ML-r2SCAN+U predicts that hexagonal TiV2O7 (space group P63/mmc) (calculated at 300 K) has an isotopically pure lattice thermal conductivity of 2.4 W/(m K).
ML-r2SCAN+rVV10 predicts that monolayer arsenene supported on Ru(10-10) has a unrelaxed work of separation of 3.6 J/m².
ML-r2SCAN+rVV10 gives the rhombohedral MoB2(01-12)/chalcopyrite CaGeN2(001) interface (remark: this method failed a lab check) a work of separation of 3.3 J/m².
ML-r2SCAN+D4 gives the (01-15) face of rhombohedral ZrVC2 (space group R-3m) a work function of 3.6 eV.
ML-HSE06 hybrid DFT gives rhombohedral BaSr3Mg2Hg6O12 (space group R3) a predicted band gap of 3.4 eV.
ML-r2SCAN meta-GGA gives the (01-12) face of rhombohedral SrZr(BO3)2 (space group R-3c) (from the bulk band edges) an ionization energy of 7.5 eV.
ML-r2SCAN meta-GGA predicts that rhombohedral NiPd2AgIn4 (space group R-3m) has a predicted band gap of 0.0 eV.
ML-HSE06 hybrid DFT gives F on Se's site in TlV5Se8 (space group Cm) (remark: further charges may be stable) a transition level above valence band (+1/0) of 0.6 eV.
an ML model of a dielectric-dependent hybrid + spin-orbit coupling gives NaSbO3/SrGeO3 on PrScO3(001) (remark: this method failed a lab check) an electron barrier from the first layer into the second of 0.0 eV.
ML-RPBE predicts that the (120) face of triclinic Ti33N40 (space group P-1) has an adsorption energy of H by RPBE of -0.5 eV.
ML-r2SCAN+rVV10 gives LaAl3Br12 (space group P3121) a formation energy of -1.5 eV/atom.
ML-r2SCAN+rVV10 predicts that P63/mmc Ru(0001) on Ia-3 Y2O3(110) (remark: this method failed a lab check) has a work of separation of 1.4 J/m².
ML-HSEsol predicts that Cd4Sb3As (space group P21) has a predicted band gap of 0.5 eV.
ML-r2SCAN+rVV10 predicts that the (0001) face of rhombohedral FrBiTe2 (space group R-3m) has an ionization energy of 2.4 eV.
an ML model of the study of a defect (r2SCAN, against HSE06's band edges) gives a gold substitutional on mercury in monoclinic Mg2HgS3 (space group Cc) (remark: further charges may be stable) a defect's formation energy in mid-gap, under the growth that favours it of 1.0 eV.
ML-HSE06 + spin-orbit coupling gives the Al0.875Ga0.125P0.5625Sb0.4375/GaAsP (P fraction 0.1875) interface (substrate: GaAs(110)) (remark: this method failed a lab check) an electron barrier from the first layer into the second of 0.2 eV.
ML-r2SCAN meta-GGA gives hexagonal Lu2CoSe3 (space group P63/mmc) a shear modulus of 36 GPa.
ML-HSE06 + spin-orbit coupling predicts that the GaAsP (P fraction 0.5)/InAlP (In fraction 0.1875) interface (substrate: GaAs(110)) (remark: this method failed a lab check) has a hole barrier from the first layer into the second of 0.7 eV.
ML-r2SCAN meta-GGA predicts that the Sb–Te antisite pair in rhombohedral Ru3IrSb9Te3 (space group R3) (charge: 0) has an energy to exchange two nearby atoms of 0.2 eV.
ML-r2SCAN meta-GGA gives dilute-limit Ge incorporation in cubic calcium metal (space group Im-3m) a heat of solution from its element of -0.9 eV.
an ML model of a dielectric-dependent hybrid + spin-orbit coupling predicts that the β-(In0.125Ga0.875)2O3/β-Al0.25In0.5Ga1.25O3 interface (substrate: β-Al0.5Ga1.5O3(001)) (remark: this method failed a lab check) has an electron barrier from the first layer into the second of -0.1 eV.
an ML model of a dielectric-dependent hybrid + spin-orbit coupling gives the β-Al0.5In0.25Ga1.25O3/β-(Al0.625Ga0.375)2O3 interface (substrate: β-Ga2O3(−201)) (remark: this method failed a lab check) an electron barrier from the first layer into the second of 0.7 eV.
ML-r2SCAN meta-GGA predicts that glassy B18Co61Mo21 (remark: a learned potential made the glass; the modulus is about 15% above a fully relaxed glass's) has a Young's modulus of 189 GPa.
ML-DFT (PBEsol) predicts that trigonal Sc2In2N3 (space group P-3m1) has a formation energy of -1.1 eV/atom.
ML-HSE06 hybrid DFT gives Al on Hf's site in HfO2 (space group P21/c) (remark: further charges may be stable) a transition level above valence band (0/-1) of 0.9 eV.
ML-HSE06 hybrid DFT gives the (11-2) face of triclinic K2Te3Se3Cl2O12 (space group P-1) (from the bulk band edges) an ionization energy of 7.0 eV.
ML-r2SCAN meta-GGA predicts that orthorhombic Ca7Al35B3Rh18 (space group Pbcn) has a plasma frequency of 2.6 eV.
ML-r2SCAN+rVV10 gives monoclinic CsTl3InSCl5 (space group P2) a predicted band gap of 2.6 eV.
ML-r2SCAN+rVV10 gives K2HfI5Cl (space group P-1) a mean electron effective mass of 1.6 m_e.
ML-r2SCAN meta-GGA predicts that Na2Nd4EuGdO12 (space group P21/c) (remark: 4f levels left out) has a predicted band gap of 0.4 eV.
ML-r2SCAN meta-GGA gives the (310) surface of Sc2ZrN3 (space group Immm) a work function of 2.0 eV.
ML-r2SCAN with HSE06's shift gives Ag34Ge53Sb13 glass (remark: a learned potential made the glass; this method failed a lab check) a predicted Tauc gap of 0.4 eV.